Neural-network predictions for possibly hypothetical materials (not calculations)

With ML-r2SCAN+rVV10, we obtain for GaN(10−10) covered by Ca(001) (remark: this method failed a lab check) a work of separation of 1.88 J/m2. Calculations on AcGeSn (P63/mmc) with ML-r²SCAN yield a shear modulus of 17.4 GPa. With ML-r²SCAN, we obtain for the (100) surface of BaSrO2 (Pnnm, no. 58) an ionisation energy of 3.28 eV. With ML-r2SCAN+rVV10 with HSE06 band edges, we obtain for a NbRh3(100) contact on Sr3V2O8(0001) (remark: this method failed a lab check) an n-type SBH of 0.47 eV. With ML-r²SCAN, we obtain for Sn4SiSeS2 (P2, no. 3) a bulk modulus K of 27.3 GPa. With ML-r2SCAN+rVV10, we obtain for the (100) surface of Ba2Cu4USe6 (P21/c) (from the bulk band edges) an ionisation energy of 3.86 eV. With ML-r²SCAN, we obtain for SnTa3S8 (F-43m, no. 216) a bulk modulus K of 43.1 GPa. With ML-r²SCAN, we obtain for the (100) surface of MgAl8CoOs3 (I4/mmm, no. 139) an E_vac − EF of 4.33 eV.